Values estimated by a neural network for real and hypothetical materials:

ML-r2SCAN predicts that Zr$_4$Mn$_6$VMo in Pmn2$_1$ has an intraband plasma frequency of 1.82 eV. ML-r²SCAN+rVV10 gives Na2ZnBrCl3 in Cm an incompressibility of 19.0 GPa. ML-r²SCAN+rVV10 with HSE06 band edges predicts that ML PtSe$_2$ in contact with Ag(111) (remark: this method failed a lab check) has an electron Schottky barrier of 0.73 eV. ML-r2SCAN gives the (010) Sc$_4$TaB$_4$ surface in C2/m a specific surface energy of 1.39 J m-2. ML-r2SCAN gives a neutral O vacancy in Li$_2$HgO$_2$ in I4/mmm (oxygen chemical potential at its upper limit) a formation energy E$_f$ of 2.31 eV. ML-r2SCAN predicts that Sr$_2$IrO$_4$ in I4$_1$/acd (remark: without LO-TO splitting) has a highest-frequency Γ mode without LO–TO splitting of 687 cm-1. ML-r²SCAN+rVV10 with HSE06 band edges predicts that P6$_3$/mmc MoTe$_2$(0001) with a P4$_2$/mnm MgSb$_2$O$_6$(100) overlayer, fit 2 has a valence band offset E$_v$(MgSb$_2$O$_6$) − E$_v$(MoTe$_2$) of -3.27 eV. ML-r²SCAN+U gives TiNiBi2Se6 in #14 (remark: without LO-TO splitting) a highest-frequency Γ mode without LO–TO splitting of 258 cm-1. ML-r2SCAN gives Gd$_2$V$_2$O$_2$Se$_3$ in R-3m a conduction-band effective mass of 3.6 m0. ML-r2SCAN gives a PbZr/a-Al$_2$O$_3$ gate stack (remark: a learned potential made the glass; this method failed a lab check) a Φ$_m$,eff of 4.05 eV. ML-r2SCAN predicts that Sc$_2$Pd$_3$Rh$_2$ in I4/m has a shear elastic modulus of 55 GPa. ML-r²SCAN+rVV10 gives amorphous 96SiO$_2$·4BaO (remark: a learned potential made the glass) a formation energy E$_f$ of -3.00 eV/atom. ML-r2SCAN predicts that a stack with a mixed oxide of polonium (50%) and titanium (50%) between amorphous SiO$_2$ and amorphous HfO$_2$ (remark: a learned potential made the glass; this method failed a lab check; the HfO2 is largely crystalline) has a ΔV$_T$ of -0.741 V. ML-r2SCAN predicts that the (001) Sr$_3$Ca$_2$Mg$_{17}$H$_{11}$Pd$_4$ surface in Fmm2 has an E$_{vac}$ − E$_F$ of 3.13 eV. ML-r²SCAN+rVV10 gives P3$_1$21 Te(10-10) on a P-6m2 WC(10-10) substrate (remark: this method failed a lab check) a work of separation of 1.17 J m-2. ML-RPBE predicts that the (0001) Ti$_2$PtAuPN surface in P-3m1 has an adsorption energy of atomic fluorine at the GGA-RPBE level of 0.94 eV. ML-HSE06 + spin-orbit coupling gives the interface of In$_{0.125}$Ga$_{0.875}$As$_{0.8125}$P$_{0.1875}$ with Ga$_{0.4375}$In$_{0.5625}$P (substrate: AlAs(001)) (remark: this method failed a lab check) a conduction band offset E$_c$(In$_{0.5625}$Ga$_{0.4375}$P) − E$_c$(In$_{0.125}$Ga$_{0.875}$As$_{0.8125}$P$_{0.1875}$) of 0.16 eV. ML-r2SCAN gives a largely disordered PtY/a-HfO$_2$ gate stack, interfacial oxygen 4.5 nm⁻² (remark: a learned potential made the glass; this method failed a lab check) a Φ$_m$,eff of 3.66 eV. ML-r2SCAN gives the (100) Ta$_2$NbBi surface in P4/nmm an E$_{vac}$ − E$_F$ of 3.94 eV. ML-r2SCAN gives Sr$_{23}$BeHf$_4$O$_{32}$ in Ibam a conduction-band effective mass of 0.57 m0. ML-HSE06 predicts that a substitutional In impurity at the Mg site in Mg$_3$ZnO$_4$ in Pmmm (remark: further charges may be stable) has a (0/+1) thermodynamic transition level above the valence band edge of 4.78 eV. ML-r2SCAN gives the (121) Sr$_3$Ag$_4$Cu$_4$ surface in Immm an E$_{ad}$ of Cl using r²SCAN of -2.49 eV. ML-r²SCAN+rVV10 predicts that the (0001) Sr surface in P6/mmm has an E$_{vac}$ − E$_F$ of 2.75 eV. an ML model of a dielectric-dependent hybrid + spin-orbit coupling gives NaTa0.25Sb0.75O3/PbTi0.25Ge0.75O3 on SrTiO3(001) (remark: this method failed a lab check) a valence band offset E$_v$(NaTa$_{0.25}$Sb$_{0.75}$O$_3$) − E$_v$(PbTi$_{0.25}$Ge$_{0.75}$O$_3$) of -1.71 eV.